Surrogate-model predictions for real and hypothetical materials (not simulated directly).

Calculations on the (101) surface of SrTe4O9 (C2/c) with ML-r2SCAN meta-GGA yield an E_vac − E_VBM of 6.2 eV. Calculations on a Ba₂NiO₆Te(101) slab (I4/m, tetragonal) with ML-r2SCAN+U yield an E_vac − E_VBM of 4.9 eV. With ML-r2SCAN+rVV10, we obtain for an O₇Si₂Sr₃(011) slab (P1̄, triclinic) an E_vac − E_VBM of 5.3 eV. Calculations on a ClNi₂O₄P₂Y(0001) slab (P3̄m1, trigonal) with ML-r2SCAN meta-GGA yield an E_vac − E_VBM of 6.8 eV. Calculations on the (0001) surface of Ba3Pu2SnPo6O24 (P-6m2) with ML-r2SCAN+rVV10 yield an E_vac − E_VBM of 5.3 eV. Calculations on a Fe₂MnO₄(100) slab (Fd3̄m, cubic) with ML-r2SCAN+U yield an E_vac − E_VBM of 5.0 eV. Calculations on a CdO₄S(010) slab (Pmn2₁, orthorhombic) with ML-r2SCAN meta-GGA yield an E_vac − E_VBM of 8.1 eV. With ML-r2SCAN+D4, we obtain for the (010) surface of SiS (Cmc21) an E_vac − E_VBM of 5.1 eV. With ML-r2SCAN meta-GGA, we obtain for an O₄SiSn(010) slab (Cmcm, orthorhombic) an E_vac − E_VBM of 8.4 eV. Calculations on a HfK₂O₃(110) slab (Cmcm, orthorhombic) with ML-r2SCAN meta-GGA yield an E_vac − E_VBM of 3.6 eV. With ML-r2SCAN meta-GGA, we obtain for a CH₄O₂N₂(010) slab (P2₁2₁2₁, orthorhombic) an E_vac − E_VBM of 6.6 eV. Calculations on a Ca₂CrO₆Sb(112̄) slab (C2/m, monoclinic) with ML-r2SCAN+U yield an E_vac − E_VBM of 5.4 eV. With ML-r2SCAN meta-GGA, we obtain for the (100) surface of Mg2GeO4 (P4122) an E_vac − E_VBM of 6.2 eV. With ML-r2SCAN+rVV10, we obtain for an Ag₂S₃(110) slab (Fdd2, orthorhombic) an E_vac − E_VBM of 5.1 eV. With ML-r2SCAN meta-GGA, we obtain for an AsCuGa₂O₆(021) slab (C2/m, monoclinic) an E_vac − E_VBM of 5.8 eV. With ML-r2SCAN meta-GGA, we obtain for a HfLi₄S₄(101) slab (Pnma, orthorhombic) an E_vac − E_VBM of 5.7 eV. Calculations on a Cl₆K₃Sc(0001) slab (R3̄, rhombohedral) with ML-r2SCAN meta-GGA yield an E_vac − E_VBM of 6.7 eV. With ML-r2SCAN+rVV10, we obtain for an AlBMgO₄(203) slab (P2₁/m, monoclinic) an E_vac − E_VBM of 6.3 eV. With ML-r2SCAN+U+rVV10, we obtain for an O₆SiTi₃(010) slab (Cmcm, orthorhombic) an E_vac − E_VBM of 4.8 eV. With ML-r2SCAN meta-GGA, we obtain for an AuO₃Sc(010) slab (P2₁/c, monoclinic) an E_vac − E_VBM of 6.7 eV. Calculations on a GeSbSe₃(0001) slab (R3̄, rhombohedral) with ML-r2SCAN+rVV10 yield an E_vac − E_VBM of 5.4 eV. With ML-r2SCAN meta-GGA, we obtain for a GeSi(0001) slab (R3̄, rhombohedral) an E_vac − E_VBM of 4.9 eV. With ML-r2SCAN+rVV10, we obtain for the (010) surface of SrBiO2Cl (Cmcm) an E_vac − E_VBM of 6.2 eV. Calculations on the (11-22) surface of Y3Sc2Ga3O12 (P31m) with ML-r2SCAN meta-GGA yield an E_vac − E_VBM of 6.1 eV. With ML-r2SCAN meta-GGA, we obtain for an Al₂F₂O₄Si(112) slab (P4₂/mnm, tetragonal) an E_vac − E_VBM of 8.4 eV. With ML-r2SCAN meta-GGA, we obtain for a GeO₃Ti(0001) slab (R3̄, rhombohedral) an E_vac − E_VBM of 5.7 eV. With ML-r2SCAN+rVV10, we obtain for an AlCdInSe₄(110) slab (I4̄, tetragonal) an E_vac − E_VBM of 6.0 eV. With ML-r2SCAN+rVV10, we obtain for the (100) surface of SeOF2 (Pca21) an E_vac − E_VBM of 8.5 eV. Calculations on a Cl₂F₅LaSr₂(100) slab (Cmcm, orthorhombic) with ML-r2SCAN+rVV10 yield an E_vac − E_VBM of 7.5 eV. Calculations on a Be₆InNaTe₈(010) slab (Imm2, orthorhombic) with ML-r2SCAN+rVV10 yield an E_vac − E_VBM of 5.1 eV. Calculations on the (120) surface of Y3CrS6 (Pnnm) with ML-r2SCAN meta-GGA yield an E_vac − E_VBM of 5.4 eV. With ML-r2SCAN+rVV10, we obtain for the (001) surface of NbIBr2Cl (C2/m) an E_vac − E_VBM of 6.4 eV.